Machine-learning estimates, not calculations

monoclinic zirconium dioxide, Be-Nb pair (Be_Zr–Nb_Zr) by ML-estimated hybrid DFT (HSE06) → binding energy (positive if they attract) (between neutral defects) 2.77 eV
monoclinic HfO2 (P21/c), K on Hf's site next to Mo on Hf's site by ML-predicted hybrid DFT (HSE06) (remark: shallow levels aren't counted) → transition level above valence band (+2/+1) 0.6 eV
zinc(II) selenide (ZnSe), Fe diffusing interstitially, q=+2 by ML-estimated hybrid DFT (HSE06) → migration barrier 0.59 eV
alpha-quartz silicon dioxide (No. 154), vacancy-K pair (Va_Si–K_i) by ML-hybrid DFT (HSE06) → binding energy (positive if they attract) (v_Si(-1) + K_i(+1) → v_Si–K_i(0)) 3.41 eV
4H-silicon carbide, S-Cu pair (S_C–Cu_i) by ML-hybrid DFT (HSE06) → binding energy (positive if they attract) (between neutral defects) 1.31 eV
cubic carbon (C) (No. 227), S-Li pair (S_C–Li_i) by ML-hybrid DFT (HSE06) (remark: shallow levels aren't counted) → transition level above valence band (+1/0) 3.59 eV
cubic indium(III) oxide (In2O3) (No. 206), diffusion of the Cd_In-Va_In complex, bixbyite, q=-4 by ML-predicted hybrid DFT (HSE06) → migration barrier 2.11 eV
c-boron arsenide, K-vacancy pair (K_B–Va_B) by ML-estimated hybrid DFT (HSE06) (remark: shallow levels aren't counted) → transition level above valence band (-1/-2) 1.43 eV
wurtzite GaN (P63mc), Ba on Ga's site next to C on Ga's site by ML-hybrid DFT (HSE06) (remark: shallow levels aren't counted) → transition level above valence band (+2/+1) 0.38 eV
α-Al2O3 (R-3c), interstitial Cu next to interstitial vanadium (V, which isn't a vacancy) by ML-estimated hybrid DFT (HSE06) (remark: shallow levels aren't counted) → transition level above valence band (0/-1) 7.42 eV
HfZrO4 (Pc), Si on O's site next to Ta on Zr's site, an ordered alloy by estimated hybrid DFT (HSE06) → binding energy (positive if they attract) (Fermi level at mid-gap) 0.31 eV
rhombohedral lithium tantalate (LiTaO3) (No. 161), Ni diffusing interstitially, rhombohedral, q=+1 by ML-predicted hybrid DFT (HSE06) → migration barrier 1.32 eV